Read every value below as a machine-learned estimate of what the stated method would give, not as a calculation or measurement. Some random noise has been added.

The predicted pair binding energy (positive if bound) for neutral defects for Ti on Ca's site next to interstitial Ti in CaF2 (Fm-3m), using ML-predicted HSE06 hybrid DFT, is 1.0 eV.
For the Mo interstitial at the Si(100) face beneath a layer of VRh (relaxed from COD 1523175) (remark: an idealized interface), the ML-predicted r2SCAN meta-GGA interface segregation energy (referenced to the dopant inside the semiconductor, negative if the best interface site attracts it) is -3.2 eV.
Estimated interface segregation energy (lowest-energy interface site minus semiconductor bulk site) for an interstitial Mo atom at the interface between CoSi and Ge(100) (remark: an idealized interface) (ML-predicted r2SCAN meta-GGA): about -3.2 eV.
Going by ML-predicted HSE06 hybrid DFT, the total complex binding energy (summed formation energies of the neutral constituents minus that of the neutral cluster) for a monovacancy with three Zn and one Mg substituted in its first shell in diamond cubic Si (Fd-3m) should be 6.4 eV.
The ML-predicted HSE06 hybrid DFT binding energy (drop in energy from two distant neutral defects to one neutral pair) for an adsorbed Ta atom paired with the B adatom at nearest-neighbour distance in 1L MoSe2 is about 2.37 eV.
The ML-predicted r2SCAN meta-GGA prediction for the bulk-to-interface segregation energy of IrSi (MnP type) on SiGe(100) with an extra Ta atom between lattice sites at the interface (remark: an idealized interface) is about -2.1 eV.
Estimated binding energy (positive if they attract) (between neutral defects) for Nbᵢ–Zn_{C} in cubic diamond (C) (ML-predicted HSE06 hybrid DFT): 6.6 eV.
The table lists the ML-predicted HSE06 hybrid DFT E_bind (energy released on pairing) for neutral defects for a vacancy–sodium defect pair (VGe–NaGe) in zinc-blende GeSi (ordered alloy phase) as 2.70 eV.
This section concerns the Ca/Si(100) heterointerface hosting an extra Sc atom between lattice sites (remark: an idealized interface), whose best-site segregation energy (interface minus semiconductor interior) in ML-predicted r2SCAN meta-GGA is -1.1 eV.
